# Approximate values from a learned model for materials that may not exist (not first-principles results)

an ML model of a learned potential predicts that amorphous Sr–Si–Y–O (23.2 at.% Sr, 15.8 at.% Si, 2.5 at.% Y and 58.5 at.% O) has a density of 3.88 g/cm³.
an ML model of a learned potential predicts that amorphous GeAsTeSe (atomic ratio Ge:As:Te:Se = 16:25:41:18) has a density of 4.92 g/cm³.
ML-r2SCAN+U+rVV10 predicts that CuNiCr2O8 in P-1 has a bulk modulus of 78 GPa.
ML-r2SCAN gives Lu4Al6ZnO16 in P2/m a formation energy of -3.38 eV/atom.
ML-r2SCAN+U+rVV10 and HSE06 predicts that InBr3 in R-3 has an electronic permittivity of 3.86.
ML-HSE06 + SOC gives the interface of In0.5Ga0.5As with In0.0625Al0.9375As0.5625Sb0.4375 grown on InP(001) (remark: this method failed a lab check) a hole barrier from the first layer into the second of 0.04 eV.
ML-r2SCAN with HSE06 band edges gives a RhO2/In2AsP (001) Schottky junction (remark: this method failed a lab check) an electron barrier of 0.15 eV.
ML-r2SCAN+rVV10 predicts that amorphous Ti36Ge34Nb30 oxide (remark: a learned potential made the glass) has a formation energy of -2.62 eV/atom.
ML-HSE06 gives amorphous GaSbTeSe (atomic ratio Ga:Sb:Te:Se = 14:3:71:12) (remark: a learned potential made the glass) a predicted gap without tail states of 1.25 eV.
ML-r2SCAN predicts that CdFeO3 in Pnma has a phonon-limited resistivity at 300 K of 57 μΩ cm.
ML-r2SCAN gives a MoN/CdZnTe2 (001) Schottky junction an interface energy of -2.24 J/m².
ML-r2SCAN gives Bi2Ag8Cd6V9Al3O40 in C2 a hole mass of 9.2 m_e.